ML-r2SCAN with HSE06's shift predicts that a-Hf$_{0.59}$Si$_{0.41}$O$_{1.69}$N$_{0.21}$ (remark: a learned potential made the glass; this method failed a lab check) has a predicted Tauc band gap of 4.82 eV.

ML-r2SCAN+rVV10 predicts that a Cu$_{2}$SiS$_{3}$(010) [Cc]/LuNiSb(110) [F$\bar{4}$3m] stack (remark: this method failed a lab check) has a separation work of 1.35 J m-2.

ML-r2SCAN with HSE06 band edges predicts that a Sr$_{Ag}$ center in AgGeSiP$_{3}$ [Cm, #8] (Δμ at the growth limit of lowest defect ΔH$_{f}$) (remark: further charges may be stable) has a defect formation enthalpy with the Fermi energy at midgap of 2.52 eV.

ML-r2SCAN with hybrid band edges gives Al$_{0.7}$Lu$_{0.3}$O$_{1.5}$/GaN (remark: a learned potential made the glass; this method failed a lab check) a CBM of Al$_{0.7}$Lu$_{0.3}$O$_{1.5}$ relative to GaN of 2.17 eV.

ML-r2SCAN meta-GGA predicts that magnesium silicon nitride (MgSiN$_{2}$) [I4/mmm, #139] has an electronic dielectric permittivity ε$_{el}$ (r2SCAN meta-GGA) of 4.35.

ML-r2SCAN meta-GGA gives YTaMn$_{4}$Nb$_{3}$Ru [Pmma, #51] a predicted electronic band gap of 0.00 eV.

ML-r2SCAN meta-GGA predicts that Zr dissolved in Ag at 400 K has a Gibbs free energy of grain boundary segregation of -0.19 eV.

ML-r2SCAN meta-GGA gives a film of Fe on ZnO(000$\bar{1}$) an interface energy E$_{int}$ of 3.11 J m-2.

ML-r2SCAN meta-GGA predicts that a-In$_{2}$O$_{3}$-SnO$_{2}$-WO$_{3}$ (molar ratio 37:49.3:13.7) (remark: a learned potential made the glass) has a static dielectric constant of 16.0.

ML-r2SCAN meta-GGA predicts that Ca$_{2}$YCuF$_{8}$(112) surface [I4/mmm, #139] has an E$_{vac}$ − E$_{VBM}$ of 4.02 eV.

ML-r2SCAN meta-GGA predicts that a dilute Al dopant in iridium (Ir) [P4$_{1}$32, #213] has a heat of solution with respect to the pure elemental solute of -1.64 eV.

ML-r2SCAN meta-GGA predicts that Hf dissolved in Al at 850 K has a Gibbs free energy of grain boundary segregation of -0.32 eV.